A machine-learned model estimated all of the following values to approximate the stated functional; they are not calculations or measurements. Some random noise has been added.

The entry for a single scandium interstitial at the interface between amorphous TiO$_2$ and Si (001) (remark: an idealized interface; a learned potential made the glass) records the estimated r²SCAN bulk-to-interface segregation energy as -3.7 eV.
For the Ca (001)/Ga$_2$O$_3$ (100) (β-gallia type) junction incorporating boron at 1.33 monolayer coverage (remark: not checked against measurements), the relaxed interfacial work of separation at the estimated r²SCAN level of theory is about 1.30 J/m^2.
With the estimated r²SCAN functional, the segregation energy (dopant energy at the best interface site minus that inside the semiconductor) for silicon substituting for Ge located at the Ge (110)/Mo (bcc) boundary (remark: an idealized interface) works out to -0.85 eV.
If you need the interfacial dopant segregation energy for a single zirconium interstitial at the interface of Y$_2$In on Si (111) (remark: an idealized interface), estimated r²SCAN gives -2.1 eV.
This section concerns the C_{O}-Wᵢ associate in anatase TiO₂, whose binding energy (positive if they attract) (between neutral defects) in estimated HSE06 is 4.80 eV.
As for the Al (111)/rhombohedral trifluoride-structured AlF$_3$ (01$\bar{1}$2) interface with 11.1 atoms/nm² of hydrogen (remark: this method failed a lab check: a work of adhesion's change between two substrates), the relaxed work of separation with estimated r2SCAN+rVV10 comes out at about 0.7 J/m^2.
As for a pair made of substitutional molybdenum on the calcium site and the lithium interstitial (Mo_Ca–Li_i) in CaF2 (Fm-3m), the binding energy (positive if they attract) (between neutral defects) with estimated HSE06 comes out at 0.7 eV.
Here the interface segregation energy (lowest-energy interface site minus semiconductor bulk site) for bismuth at a site normally held by Si where amorphous ZrO$_{1.71}$N$_{0.19}$ meets SiGe$_3$ (001) (remark: an idealized interface; a learned potential made the glass) is given by estimated r²SCAN as about -1.3 eV.
According to estimated r²SCAN, the work of separation for Si-terminated 312 MAX-structured Ti$_3$SiC$_2$ (0001) covered first with sulfur at a coverage of 2/3 ML and then with W (110) (remark: not checked against measurements) equals 0.1 J/m^2.
Within estimated HSE06, the association energy (energy cost of separating the pair) for neutral defects for the In$_\text{Ge}$-Bi$_\text{O}$ associate in tetragonal germania comes to 2.6 eV.
The short answer is that the estimated HSE06 neutral binding energy (referenced to the two isolated neutral defects, positive if pairing is favoured) for a single lanthanum atom replacing Mo immediately neighbouring the ruthenium adatom in monolayer MoSe$_2$ is 1.6 eV.
Density functional theory with estimated r²SCAN puts the segregation energy (energy change on moving the dopant from inside the semiconductor to its most stable interface site) for substitutional gallium on the Ge site at the Ge (001) face beneath a layer of Pt$_2$Ga$_3$ (remark: an idealized interface) at about -0.4 eV.
Modelling a film of Pb (001) on Sn-terminated 211 MAX-structured Zr$_2$SnC (0001) with 4.4e14 zirconium atoms per square centimetre at the interface (remark: not checked against measurements) with estimated r²SCAN, one finds that the work of separation after relaxation is about 1.8 J/m^2.
Based on estimated r2SCAN+rVV10, the relaxed interfacial work of separation for an interface holding 1/3 ML of carbon between Ir (001) and zircon-structured ZrSiO$_4$ (100) (remark: this method failed a lab check: a work of adhesion's change between two substrates) is estimated at about 0.8 J/m^2.
If you need the interfacial segregation energy for a single hydrogen interstitial at the junction of Sn (white tin) and Si (111) (remark: an idealized interface), estimated r²SCAN gives -0.53 eV.
The value we adopt for the estimated HSE06 binding energy Eb (positive if bound) for neutral pair from neutral constituents of Fe at an interstitial site neighboring Nb replacing Ga in GaP is 1.3 eV.
When the (Ag_Ge–Au_i) defect complex in zinc-blende Si0.5Ge0.5 (F-43m, no. 216, atomically ordered alloy) is treated with estimated HSE06, the binding energy Eb (neutral pair from neutral constituents, energy released on pairing) is 1.89 eV.
The estimated r2SCAN+rVV10 relaxed work of adhesion for Rh (001) deposited over a sheet density of 1.0e15 manganese atoms per cm² on delafossite-structured PdCoO$_2$ (01$\bar{1}$2) (remark: this method has passed no lab check, and failed one on pairs that react) is 3.43 J/m^2.
